Surrogate-model predictions

Within ML-estimated HSE06, a complex of Ti at a site normally held by C and a single As atom replacing C at nearest-neighbour separation in C (Fd-3m) is found to have a Fermi-level-dependent binding energy at the conduction band's bottom of 2.04 eV.
Within ML-HSE06, Ge on the Si sublattice with the Mn_i defect as its nearest neighbour in diamond cubic Si (Fd-3m) is found to have a binding energy (positive if they attract) (Fermi level at the conduction band's bottom) of 0.02 eV.
Within surrogate HSE06, the Sb_Mo-Mn_i pair in 2H-MoS2 (P63/mmc) is found to have a binding energy at E_F = the valence band's top of 0.98 eV.
Within estimated HSE06, the 1NN complex of Mg occupying one Ga site with the O_i defect in InGaZnO4 (P2/m) (an ordered alloy) is found to have a defect-pair binding energy for Mg_Ga(0) + O_i(+1) → Mg_Ga–O_i(+1) of 0.87 eV.
A nearest-neighbor pair of Zn replacing an In atom and Ta substituting for In in ZB InP was studied in ML-predicted HSE06, where its binding energy when E_F lies at the valence band's top equals 0.59 eV.
Within ML-estimated HSE06, tantalum on the silicon site next to substitutional zinc on the silicon sublattice in β-Si3N4 is found to have a binding energy when E_F lies at the valence band's top of 0.49 eV.
The nearest-neighbour pair of Ni substituting for In and interstitial Cu in CuAu-I ordered InGaAs2 (P-4m2) (an ordered alloy) was studied in estimated HSE06, where its complex binding energy for total charge 0 equals 0.47 eV.
Within ML-HSE06, the Ca_Y-Zn_Y complex in cubic Y2O3 is found to have a complex binding energy for total charge +1 of 0.86 eV.
Lu at a site normally held by B next to an extra Cl atom between lattice sites in cubic BAs (F-43m) was studied in estimated HSE06, where its charge-neutral pair binding energy equals 0.55 eV.
A complex of nitrogen replacing an oxygen atom and tin at a hafnium site in monoclinic HfO2 (P21/c) was studied in estimated HSE06, where its fixed-charge binding energy for N_O(+5) + Sn_Hf(0) → N_O–Sn_Hf(+5) equals 0.4 eV.
Within ML-estimated HSE06, the Ge_Al-C_i pair in zinc-blende AlAs is found to have a complex binding energy, Ge_Al(+1) + C_i(-2) → Ge_Al–C_i(-1) of 1.15 eV.
O in place of one Se atom next to a Na interstitial in sphalerite ZnSe was studied in estimated HSE06, where its complex binding energy with E_F at the conduction band's bottom equals 0.15 eV.
The Na interstitial next to an interstitial C atom in germanium was studied in ML-HSE06, where its binding energy for all-neutral constituents equals 0.93 eV.
Within ML-predicted HSE06, the Sc_Al-V_O pair in θ-Al2O3 (C2/m) is found to have a reaction energy gain for Sc_Al(0) + v_O(-1) → Sc_Al–v_O(-1) of 0.8 eV.
A complex of the Sr-on-Zr substitution and substitutional W on the Zr site at nearest-neighbour separation in monoclinic ZrO2 was studied in estimated HSE06, where its pair binding energy at total charge -2 equals 0.18 eV.
A complex of germanium substituting for aluminum and a Ta_Al substitution in wurtzite AlN (P63mc) was studied in surrogate HSE06, where its binding energy of the -1 complex equals 1.22 eV.
A complex of an Al atom occupying a Ti site and Fe substituting for Ti in rutile TiO2 (P42/mnm) was studied in ML-HSE06, where its binding energy for Al_Ti(-1) + Fe_Ti(+1) → Al_Ti–Fe_Ti(0) equals 0.19 eV.
Within ML-HSE06, the V_Si-Be_i pair in α-quartz SiO2 is found to have an energy released by the reaction v_Si(0) + Be_i(+2) → v_Si–Be_i(+2) of 1.32 eV.
The 1NN complex of the Be-on-Si substitution with substitutional Fe on the Si site in hafnon, HfSiO4 was studied in ML-estimated HSE06, where its binding energy (positive if they attract) (Be_Si(0) + Fe_Si(0) → Be_Si–Fe_Si(0)) equals 0.94 eV.
A complex of an aluminum atom occupying a tin site and carbon in place of one oxygen atom in rutile SnO2 was studied in estimated HSE06, where its binding energy at E_F = the conduction band's bottom equals 0.61 eV.
Within ML-estimated HSE06, In on Ga's site next to La on Ga's site in β-Ga2O3 is found to have a reaction energy gain for In_Ga(0) + La_Ga(+1) → In_Ga–La_Ga(+1) of 0.01 eV.
One F atom in an interstitial position adjacent to the F interstitial in zinc-blende GaAs was studied in ML-HSE06, where its binding energy (positive if they attract) (Fermi level at the valence band's top) equals 0.57 eV.
Within ML-predicted HSE06, a single Al atom replacing Hf with a single Li atom replacing Hf as its nearest neighbour in HfZrO4 (Pc) (an ordered alloy) is found to have an energy released by the reaction Al_Hf(0) + Li_Hf(0) → Al_Hf–Li_Hf(0) of 1.44 eV.
Hf occupying one B site in the first coordination shell of Mg substituting for B in c-BN was studied in ML-predicted HSE06, where its neutral binding energy equals 5.3 eV.
Within ML-HSE06, the Ga_C-S_C complex in 3C-SiC is found to have a stabilization energy of the pair in Ga_C(0) + S_C(+2) → Ga_C–S_C(+2) of 0.18 eV.
Within ML-HSE06, the nearest-neighbour configuration of Zr occupying one Ge site and the Be-on-Ge substitution in alpha-quartz GeO2 (P3121) is found to have a binding energy (positive if they attract) (Be_Ge(-2) + Zr_Ge(0) → Be_Ge–Zr_Ge(-2)) of 0.26 eV.
A C atom occupying an O site beside Ag in place of one Zn atom in wurtzite ZnO was studied in estimated HSE06, where its pair binding energy at total charge +5 equals 2.93 eV.
A nearest-neighbor pair of a S_O substitution and beryllium replacing a lanthanum atom in A-La2O3 was studied in surrogate HSE06, where its binding energy when E_F lies at mid-gap equals 1.27 eV.
Within ML-estimated HSE06, a nearest-neighbor pair of substitutional Zr on the In sublattice and Ga on the O site in bixbyite In2O3 (Ia-3) is found to have a complex binding energy for total charge 0 of 0.63 eV.
Molybdenum at a gallium site beside hafnium replacing a gallium atom in wurtzite GaN was studied in ML-HSE06, where its binding energy of the neutral pair equals 0.34 eV.
Within ML-predicted HSE06, a nearest-neighbor pair of a Si_Cd substitution and fluorine substituting for tellurium in zinc-blende CdTe (F-43m) is found to have a pair binding energy for a Fermi level at the valence band's top of -0.14 eV.
Within ML-HSE06, C at an interstitial site in the first coordination shell of S at a site normally held by Ge in zinc-blende SiGe (an ordered alloy) is found to have a binding energy, neutral complex from neutral partners of 2.4 eV.